Rough figures, taken from calculations and perturbed at random.

With the approximate DFT-HSE06 functional, the (2-/1-) level relative to the valence band maximum for a defect pair of nitrogen on the oxygen site and niobium on the hafnium site (NO–NbHf) in m-HfO2 works out to 4.92 eV.
With the approximate DFT-r2SCAN functional, the (1-/1+) level relative to the valence band maximum for a defect pair of lanthanum on the hafnium site and an oxygen vacancy defect (LaHf–VO) in hafnon (HfSiO4) works out to 2.5 eV.
Evaluating the (4+/5+) level relative to the valence band maximum for a defect pair of nitrogen on the oxygen site and an aluminum vacancy defect (NO–VAl) in rhombohedral perovskite LaAlO3 (remark: N_O–v_Al(+5) may not be converged; the host may rearrange around N_O–v_Al(+4)) with approximate DFT-HSE06 gives about 0.78 eV.
Approximate DFT-HSE06 puts the (0/1+) level relative to the valence band maximum for Al on B's site next to Al on B's site in h-BN (P63/mmc) (remark: Al_B–Al_B(0) has rearranged away from the named sites) at about 0.2 eV.
When a defect pair of sodium on the copper site and a hydrogen interstitial (Na_Cu–H_i) in cuprite Cu2O (remark: Na_Cu–H_i(-1) is lower with its parts further apart) is treated with approximate DFT-r2SCAN, the (1-/0) level relative to the valence band maximum is about 1.06 eV.
In the case of a defect pair of sulfur on the carbon site and the carbon self-interstitial (S_C–C_i) in 4H-SiC (P6_3mc, no. 186) (remark: S_C–C_i(+3) is lower with its parts further apart; the host may rearrange around S_C–C_i(+3); S_C–C_i(+2) is lower with its parts further apart), the (2+/3+) level relative to the valence band maximum from approximate DFT-r2SCAN is 0.35 eV.
For Ga on Al's site next to Ti on Al's site in wurtzite AlN (P63mc), we find the approximate DFT-HSE06 (1-/0) level relative to the valence band maximum to be 5.3 eV.
